# A fitted model's guesses for real and hypothetical materials

Formula & Space group & Functional & Result \\
\hline
orthorhombic LiLa$_2$Ge$_4$Ni$_2$ & Cmmm & ML-DFT-r2SCAN & interband contribution to ε$_2$ at 1.25 eV 21 \\
Sc7GeN5 & Cmcm & ML-DFT-r2SCAN & net magnetization 0.00 Bohr magnetons per atom \\